Zr₂ZnN (Cmcm), neutral zinc vacancy defect (v_{Zn}), Zn-rich
functional: ML-r2SCAN meta-GGA
formation energy E_f: 2.18 eV

Ba₁₀As₂O₇ (P2₁/c), neutral oxygen vacancy defect (v_{O}), O-rich
functional: ML-r2SCAN meta-GGA
formation energy E_f: 6.12 eV

C4H4O2S2 (P-1), neutral O vacancy, O-rich
functional: ML-r2SCAN+rVV10
formation energy E_f: 2.63 eV

NiV2O6 (P2/m), neutral O vacancy, O-rich
functional: ML-r2SCANh
formation energy E_f: 2.91 eV

Zn₂Ga₂Te₃Se (C2), neutral zinc vacancy defect (v_{Zn}), Zn-rich
functional: ML-r2SCAN+rVV10
formation energy E_f: 1.56 eV

LiBS₂O₈ (Pc), neutral lithium vacancy defect (v_{Li}), Li-rich
functional: ML-r2SCAN+rVV10
formation energy E_f: 6.72 eV

Y3CuGeP2S3O (P-1), neutral Cu vacancy, Cu-rich
functional: ML-r2SCAN meta-GGA
formation energy E_f: 0.72 eV

K4Rb4Ir3AuO12 (Pnma), neutral K vacancy, K-rich
functional: ML-r2SCAN meta-GGA
formation energy E_f: 3.06 eV

C10H14Cl4CoB4 (C2/c), neutral C vacancy, C-rich
functional: ML-r2SCAN+rVV10
formation energy E_f: 1.11 eV

KTm₂Cu₃Te₅ (Cmcm), neutral tellurium vacancy defect (v_{Te}), Te-rich
functional: ML-r2SCAN meta-GGA
formation energy E_f: 2.81 eV

Bi₂ReO₆ (I4/mmm), neutral oxygen vacancy defect (v_{O}), O-rich
functional: ML-r2SCAN meta-GGA
formation energy E_f: 2.87 eV

Y2N (P-31m), neutral N vacancy, N-rich
functional: ML-r2SCAN meta-GGA
formation energy E_f: 4.33 eV

LaAlS₃ (Pnma), neutral sulfur vacancy defect (v_{S}), S-rich
functional: ML-r2SCAN meta-GGA
formation energy E_f: 3.52 eV

RuWO₄N (P4̄2₁m), neutral oxygen vacancy defect (v_{O}), O-rich
functional: ML-r2SCAN meta-GGA
formation energy E_f: 3.68 eV

Ga₃Co₄Ni₅Ir₈Pd₁₀ (Pmmn), neutral nickel vacancy defect (v_{Ni}), Ni-rich
functional: ML-r2SCAN meta-GGA
formation energy E_f: 1.14 eV

Nb₃Be₂Si₂ (Immm), neutral niobium vacancy defect (v_{Nb}), Nb-rich
functional: ML-r2SCAN meta-GGA
formation energy E_f: 3.23 eV

K3Cu2O4 (Cmcm), neutral O vacancy, O-rich
functional: ML-r2SCAN+U
formation energy E_f: 1.97 eV

GeTe₂ (germanium ditelluride) (P2₁/c), neutral tellurium vacancy defect (v_{Te}), Te-rich
functional: ML-r2SCAN+rVV10
formation energy E_f: 0.81 eV

La₈As₃NS₃ (R3̄m), neutral nitrogen vacancy defect (v_{N}), N-rich
functional: ML-r2SCAN meta-GGA
formation energy E_f: 3.83 eV

KSH (potassium sulfhydrate) (P2₁/m), neutral sulfur vacancy defect (v_{S}), S-rich
functional: ML-r2SCAN+rVV10
formation energy E_f: 2.03 eV

Sn₃GeO₈ (P3₂21), neutral oxygen vacancy defect (v_{O}), O-rich
functional: ML-r2SCAN meta-GGA
formation energy E_f: 2.49 eV

CoO (cobaltous oxide) (P4/nmm), neutral cobalt vacancy defect (v_{Co}), Co-rich
functional: ML-r2SCAN+rVV10
formation energy E_f: 1.32 eV

Ni₃Au₇ (C2/m), neutral gold vacancy defect (v_{Au}), Au-rich
functional: ML-r2SCAN meta-GGA
formation energy E_f: 0.63 eV

V₂O₅ (divanadium pentoxide) (P2₁/c), neutral oxygen vacancy defect (Va_{O}), O-rich
functional: ML-r2SCAN+U
formation energy E_f: 1.71 eV